Properties predicted by machine learning for real and hypothetical materials (not first-principles results).

With ML-r2SCAN+U and HSE06, we obtain for rhombohedral CoSi(BO$_{3}$)$_{2}$ (R$\bar{3}$) a high-frequency dielectric constant of 3.2.
With ML-HSE06, we obtain for SrCdCoF6 (P-31c) a high-frequency dielectric constant of 2.2.
With ML-r²SCAN, we obtain for orthorhombic Ca$_{2}$Sc$_{2}$O$_{5}$ (Pbam) a high-frequency dielectric constant of 3.9.
Calculations on hexagonal LiIO$_{2}$ (P6$_{3}$/mmc) with ML-HSE06, on the structure from r2SCANh yield an ion-clamped dielectric constant from the HSE06 hybrid functional of 3.8.
Calculations on monoclinic CsSbB$_{2}$O$_{6}$ (Cc) with ML-r²SCAN yield a high-frequency dielectric constant of 2.9.
Calculations on trigonal KSb(PO$_{4}$)$_{2}$ (P$\bar{3}$) with ML-HSE06 yield a high-frequency dielectric constant of 2.6.
With ML-HSE06, we obtain for rhombohedral BeTa$_{2}$N$_{4}$ (R$\bar{3}$) a high-frequency dielectric constant of 5.8.
Calculations on cubic RbY$_{3}$F$_{10}$ (Fm$\bar{3}$m) with ML-r²SCAN yield a r2SCAN electronic dielectric constant of 2.4.
With ML-r²SCAN, we obtain for Tl2TiF6 (P63mc) a high-frequency dielectric constant of 3.0.
Calculations on tetragonal BiPO$_{4}$ (I4$_{1}$/amd) with ML-HSE06 yield a high-frequency dielectric constant of 3.8.
Calculations on monoclinic Ca$_{5}$V$_{2}$Cu$_{3}$B$_{5}$O$_{19}$ (P2$_{1}$/c) with ML-HSE06 yield a high-frequency dielectric constant of 3.8.
With ML-r2SCAN and r2SCAN+rVV10, we obtain for Rb3SbSe4 (R3c) a high-frequency dielectric constant of 4.1.
Calculations on Y2TiO5 (Pnma) with ML-r2SCANh yield a high-frequency dielectric constant of 4.0.
With ML-r²SCAN, we obtain for cubic Ru$_{2}$HfSi (Fm$\bar{3}$m) a high-frequency dielectric constant of 26.
With ML-r2SCANh, we obtain for AgZnPO4 (P21/c) a high-frequency dielectric constant of 2.9.
With ML-HSE06, we obtain for K3(CO3)F (R-3c) a high-frequency dielectric constant of 2.1.
Calculations on orthorhombic Na$_{2}$SnTeO$_{6}$ (Pnn2) with ML-r²SCAN yield a high-frequency dielectric constant of 3.4.
With ML-r2SCAN and HSE06, we obtain for Cs3Gd(BH4)6 (C2/c) a high-frequency dielectric constant of 2.4.
With ML-HSE06, we obtain for cubic KHgF$_{3}$ (Pm$\bar{3}$m) a high-frequency dielectric constant of 2.5.
Calculations on monoclinic RbTl$_{3}$Cr$_{5}$Au$_{3}$S$_{11}$ (P2$_{1}$/c) with ML-HSE06 yield a high-frequency dielectric constant of 8.
Calculations on triclinic In$_{2}$Mn(H$_{2}$P$_{2}$O$_{7}$)$_{2}$·2H$_{2}$O (P$\bar{1}$) with ML-r2SCAN+U and HSE06 yield a high-frequency dielectric constant of 2.6.
With ML-r²SCAN, we obtain for Mg5Si3HgSb3As5 (I212121) a r2SCAN electronic dielectric constant of 10.
Calculations on hexagonal SrCaSiO$_{4}$ (P6$_{3}$) with ML-r²SCAN yield a r2SCAN electronic dielectric constant of 3.0.
Calculations on orthorhombic RbBiO$_{3}$ (Pnma) with ML-HSE06, on the structure from r2SCAN+rVV10 yield an ion-clamped dielectric constant from the HSE06 hybrid functional of 3.8.